{"compound": "Al₂As₃Ga₄Sb₃(2 0 1) surface", "space_group": "C2/c", "method": "ML-r2SCAN+rVV10", "ionisation energy [eV]": 5.01}
{"compound": "Ca₃Co₂O₇(1 0 0) surface", "space_group": "Cmc2₁", "method": "ML-r²SCAN", "ionisation energy [eV]": 3.90}
{"compound": "CsAlH4", "space_group": "P2/c", "system": "(010) surface", "method": "ML-r²SCAN", "ionisation energy [eV]": 4.98}
{"compound": "F₈S(1 2 1) surface", "space_group": "P-1", "method": "ML-r2SCAN+rVV10", "ionisation energy [eV]": 9.65}